Task: estimate the ML-r2SCAN meta-GGA result for Co2Ga2MnHfC (space group F-43m) (remark: probably metallic, and in good metals electrons carry most of the heat).
Answer: theoretical minimum κL 1.18 W/mK

Task: estimate the ML-r2SCAN+rVV10 result for SbSe2 (space group P1).
Answer: theoretical minimum κL 0.323 W/mK

Task: estimate the ML-r2SCAN meta-GGA result for Ga2Al9Nb (space group C2/m) (remark: probably metallic, and in good metals electrons carry most of the heat).
Answer: theoretical minimum κL 1.06 W/mK

Task: estimate the ML-r2SCAN+rVV10 result for Ta2O3 (space group P21/m) (remark: probably metallic, and in good metals electrons carry most of the heat).
Answer: theoretical minimum κL 1.27 W/mK

Q: What does ML-r2SCAN meta-GGA give for BiIn2Co8 (space group P4/mmm) (remark: probably metallic, and in good metals electrons carry most of the heat)?
A: The theoretical minimum κL is 0.764 W/mK.

Task: estimate the ML-r2SCAN+rVV10 result for YCsTe2 (space group R-3m).
Answer: theoretical minimum κL 0.344 W/mK

Task: estimate the ML-r2SCAN meta-GGA result for CsC4S3N2H4I (space group P-1).
Answer: theoretical minimum κL 0.423 W/mK

Q: What does ML-r2SCAN meta-GGA give for Y3Ga3CoOsRh (space group Imma) (remark: probably metallic, and in good metals electrons carry most of the heat)?
A: The theoretical minimum κL is 0.752 W/mK.

Task: estimate the ML-r2SCAN meta-GGA result for SrSiP2O8 (space group C2/m).
Answer: theoretical minimum κL 1.72 W/mK

Q: What does ML-r2SCAN+rVV10 give for Hg2Ga2Li4Se4S3 (space group Pbcm)?
A: The theoretical minimum κL is 0.502 W/mK.

Q: What does ML-r2SCAN meta-GGA give for Bi4La6O12Te3 (space group Fd-3m)?
A: The theoretical minimum κL is 0.636 W/mK.

Task: estimate the ML-r2SCAN+U result for TaCaSrF7 (space group P21/c).
Answer: theoretical minimum κL 0.763 W/mK

Task: estimate the ML-r2SCAN meta-GGA result for BiLiTeSeO8 (space group C2/c).
Answer: theoretical minimum κL 1.11 W/mK

Task: estimate the ML-r2SCAN meta-GGA result for In5CuLa6 (space group Cmmm) (remark: probably metallic, and in good metals electrons carry most of the heat).
Answer: theoretical minimum κL 0.392 W/mK

Task: estimate the ML-r2SCAN meta-GGA result for Pd3YCo2 (space group P-3m1) (remark: probably metallic, and in good metals electrons carry most of the heat).
Answer: theoretical minimum κL 0.814 W/mK

Q: What does ML-r2SCAN meta-GGA give for Co4Zr2Si3B2C (space group I4mm) (remark: probably metallic, and in good metals electrons carry most of the heat)?
A: The theoretical minimum κL is 1.90 W/mK.

Task: estimate the ML-r2SCAN meta-GGA result for SnRuSc (space group P-62m) (remark: probably metallic, and in good metals electrons carry most of the heat).
Answer: theoretical minimum κL 0.821 W/mK

Q: What does ML-r2SCAN meta-GGA give for AgRbCs2F6 (space group Fm-3m)?
A: The theoretical minimum κL is 0.500 W/mK.

Q: What does ML-r2SCAN meta-GGA give for ordered Ta0.5Nb0.5W (space group P4/mmm) (remark: probably metallic, and in good metals electrons carry most of the heat)?
A: The theoretical minimum κL is 0.761 W/mK.

Q: What does ML-r2SCAN meta-GGA give for TaMn6Mo (space group Amm2) (remark: probably metallic, and in good metals electrons carry most of the heat)?
A: The theoretical minimum κL is 1.00 W/mK.

Q: What does ML-r2SCAN+U give for Ti2CrCo3O9 (space group C2/m)?
A: The theoretical minimum κL is 1.89 W/mK.

Q: What does ML-r2SCAN meta-GGA give for cubic WCaSr2O6?
A: The theoretical minimum κL is 1.16 W/mK.

Q: What does ML-r2SCAN meta-GGA give for Sr2Zn14Cu9Pt9 (space group Immm) (remark: probably metallic, and in good metals electrons carry most of the heat)?
A: The theoretical minimum κL is 0.741 W/mK.

Q: What does ML-r2SCAN meta-GGA give for Ag3Al2Zr8Mg8 (space group P-3m1) (remark: probably metallic, and in good metals electrons carry most of the heat)?
A: The theoretical minimum κL is 0.784 W/mK.

Q: What does ML-r2SCAN meta-GGA give for MgNi2Ti2Sb (space group P-6m2) (remark: probably metallic, and in good metals electrons carry most of the heat)?
A: The theoretical minimum κL is 1.01 W/mK.

Task: estimate the ML-r2SCAN meta-GGA result for SnCNiZn (space group F-43m) (remark: probably metallic, and in good metals electrons carry most of the heat).
Answer: theoretical minimum κL 0.93 W/mK

Task: estimate the ML-r2SCAN meta-GGA result for In2Ni4Ba2La (space group C2/m) (remark: probably metallic, and in good metals electrons carry most of the heat).
Answer: theoretical minimum κL 0.441 W/mK

Q: What does ML-r2SCAN meta-GGA give for IrAuTi (space group Cmcm) (remark: probably metallic, and in good metals electrons carry most of the heat)?
A: The theoretical minimum κL is 0.746 W/mK.

Task: estimate the ML-r2SCAN meta-GGA result for Mn4Mg8Y3Sr6 (space group Immm) (remark: probably metallic, and in good metals electrons carry most of the heat).
Answer: theoretical minimum κL 0.482 W/mK

Q: What does ML-r2SCAN+rVV10 give for Ir2CoSr6N (space group P3) (remark: probably metallic, and in good metals electrons carry most of the heat)?
A: The theoretical minimum κL is 0.405 W/mK.

Q: What does ML-r2SCAN meta-GGA give for Ag2Pd14Te9 (space group I4/m) (remark: probably metallic, and in good metals electrons carry most of the heat)?
A: The theoretical minimum κL is 0.565 W/mK.

Task: estimate the ML-r2SCAN meta-GGA result for ZnPd3Li2 (space group Cmmm) (remark: probably metallic, and in good metals electrons carry most of the heat).
Answer: theoretical minimum κL 0.90 W/mK